Estimated by a model fitted to DFT

Q: What does estimated HSE06 give for a pair made of a substitutional lithium impurity at the aluminum site and a nitrogen interstitial in sapphire (alumina) (remark: shallow levels aren't counted)?
A: The (-/2-) CTL above the VBM is 4.05 eV.

Q: What does ML-r²SCAN give for rhenium interstitial migration in ordered In₀.₅Ga₀.₅As (space group P-4m2) (ordered zinc-blende, q = +2)?
A: The migration barrier is 0.97 eV.

Q: What does surrogate HSE06 give for Na on Sr's site next to W on Ti's site in tetragonal SrTiO3 (space group I4/mcm)?
A: The Eb (> 0 is attractive) for Na_Sr[-] + W_Ti[2+] → (Na_Sr–W_Ti)[+] is 0.04 eV.

Q: What does ML-estimated HSE06 give for a pair made of a substitutional aluminum impurity at the silicon site and a nitrogen interstitial in quartz (silica) (space group P3₂21)?
A: The Eb (> 0 is attractive) for EF at midgap is 0.5 eV.

Q: What does estimated HSE06 give for cobalt interstitial migration in indium oxide (In₂O₃) (space group Ia-3) (bixbyite, q = 0)?
A: The migration barrier is 0.6 eV.

Q: What does ML-HSE06 give for a pair made of a substitutional gold impurity at the carbon site and a substitutional titanium impurity at the silicon site in 4H-silicon carbide (remark: shallow levels aren't counted)?
A: The (2+/+) CTL above the VBM is 0.12 eV.

Task: estimate the ML-estimated HSE06 result for Cu on Ga's site next to Na on Ga's site in zinc-blende GaAs (space group F-43m) (remark: shallow levels aren't counted).
Answer: (-/2-) CTL above the VBM 0.4 eV

Q: What does surrogate r²SCAN give for Nb migration by the interstitial mechanism in ZnS (space group F-43m) (zinc-blende, charge +1)?
A: The migration barrier is 1.16 eV.

Task: estimate the ML-predicted r²SCAN result for diffusion of the B_Pt-v_Pt complex in platinum (Pt) (space group Fm-3m) (fcc).
Answer: migration barrier 0.75 eV

Task: estimate the ML-estimated HSE06 result for a pair made of a substitutional aluminum impurity at the hafnium site and a substitutional bromine impurity at the oxygen site in monoclinic hafnium oxide (space group P2₁/c).
Answer: Eb (> 0 is attractive) for EF at the CBM 1.1 eV

Task: estimate the estimated HSE06 result for a pair made of a substitutional oxygen dopant and a copper interstitial in cubic diamond (carbon).
Answer: Eb (> 0 is attractive) for O_C[-] + Cuᵢ[0] → (O_C–Cuᵢ)[-] 4.29 eV

Task: estimate the ML-predicted HSE06 result for a pair made of a substitutional aluminum impurity at the boron site and a substitutional fluorine impurity at the nitrogen site in hexagonal boron nitride (remark: shallow levels aren't counted).
Answer: (-/2-) CTL above the VBM 5.38 eV

Q: What does ML-predicted HSE06 give for Ti on B's site next to a vacancy of As in cubic BAs (space group F-43m)?
A: The Eb (> 0 is attractive) for Ti_B[+] + v_As[0] → (Ti_B–v_As)[+] is 1.9 eV.

Q: What does ML-HSE06 give for a pair made of a substitutional arsenic impurity at the nitrogen site and a substitutional yttrium impurity at the aluminum site in wurtzite aluminum nitride (remark: shallow levels aren't counted)?
A: The (+/0) CTL above the VBM is 1.59 eV.

Task: estimate the surrogate HSE06 result for Se on S's site next to Se on S's site in 2H-WS2 (space group P63/mmc).
Answer: Eb (> 0 is attractive) for Se_S[0] + Se_S[0] → (Se_S–Se_S)[0] -0.1 eV

Task: estimate the ML-predicted HSE06 result for a pair made of a substitutional nitrogen impurity at the fluorine site and a substitutional silicon impurity at the calcium site in calcium fluoride (CaF₂) (space group Fm-3m) (remark: shallow levels aren't counted).
Answer: (+/0) CTL above the VBM 3.8 eV

Q: What does estimated r²SCAN give for sulfur interstitial migration in scandium oxide (Sc₂O₃) (space group Ia-3) (bixbyite, q = +2)?
A: The migration barrier is 1.57 eV.

Q: What does ML-predicted HSE06 give for a pair made of a substitutional yttrium impurity at the hafnium site and a copper interstitial in ordered Hf₀.₅Zr₀.₅O₂ (space group Pc) (ordered alloy structure) (remark: shallow levels aren't counted)?
A: The (2+/+) CTL above the VBM is 0.67 eV.

Q: What does estimated HSE06 give for argon interstitial migration in yttrium oxyfluoride (YOF) (space group R-3m) (rhombohedral, q = 0)?
A: The migration barrier is 1.36 eV.

Task: estimate the surrogate HSE06 result for a pair made of a substitutional zirconium dopant and a nitrogen interstitial in diamond cubic silicon (space group Fd-3m).
Answer: Eb (> 0 is attractive) for Zr_Si[0] + Nᵢ[+] → (Zr_Si–Nᵢ)[+] 0.8 eV

Q: What does estimated HSE06 give for P on In's site next to Sc on In's site in zinc-blende InP (space group F-43m)?
A: The Eb (> 0 is attractive) for P_In[0] + Sc_In[0] → (P_In–Sc_In)[0] is 0.15 eV.

Q: What does ML-HSE06 give for a pair made of a substitutional antimony dopant and a substitutional selenium dopant in diamond-cubic germanium (remark: shallow levels aren't counted)?
A: The (3+/2+) CTL below the CBM is 0.58 eV.

Q: What does ML-estimated HSE06 give for Ga on O's site next to Ge on Ga's site in beta-Ga2O3 (space group C2/m)?
A: The Eb (> 0 is attractive) for EF at the CBM is 1.19 eV.

Q: What does estimated r²SCAN give for iron interstitial migration in YAG (Y₃Al₅O₁₂) (space group Ia-3d) (garnet, q = 0)?
A: The migration barrier is 0.52 eV.